Output of a DFT surrogate for known or invented materials (not first-principles results):

We ran ML-DFT-r2SCAN on SrTiU(PO4)3 (R3c) and found that its m*h,∥c is 38 m₀.
We ran ML-r²SCAN+rVV10 on Mg2Tl4H3Br3F2 (C2/c) and found that its m*h,∥c is 1.14 m₀.
We ran ML-r²SCAN+rVV10 on orthorhombic Rb₄Cl₃F (Cmmm, no. 65) and found that its m*h,∥c is 5.0 m₀.
We ran ML-r²SCAN+rVV10 on trigonal germanium monosulfide (P3m1, no. 156) and found that its m*h,∥c is 0.204 m₀.
When LaCd2CrN4 (Pmn21) is calculated with ML-DFT-r2SCAN, the m*h,∥c is 2.21 m₀.
When Sr4Sn3Pt3O16 (Ima2) is calculated with ML-DFT-r2SCAN, the m*h,∥c is 2.61 m₀.
When Rb6Ge2O7 (P-3) is calculated with ML-DFT-r2SCAN, the m*h,∥c is 11.2 m₀.
When tetragonal BaCuAsS₄ (I4̄, no. 82) is calculated with ML-r²SCAN+rVV10, the m*h,∥c is 2.54 m₀.